F-43m CdTe(111)B/P4_2/n Hf3Ge(110) was studied in ML-r²SCAN+rVV10 (remark: this method failed a lab check), where its ideal work of separation (W_sep) equals 2.43 J/m².
Within ML-DFT (r2SCAN), copper germanium selenide (space group Imm2) is found to have an average linear thermal expansion coefficient at 300 K of 11.5 ppm/K.
La13Sn3Sb8 (space group I4/m) was studied in ML-r²SCAN+rVV10, where its plasma energy equals 1.83 eV.
Within ML-r²SCAN with HSE06's shift, Te63Hf25In12 glass (remark: a learned potential made the glass; this method failed a lab check) is found to have an estimated Tauc bandgap Eg of 1.26 eV.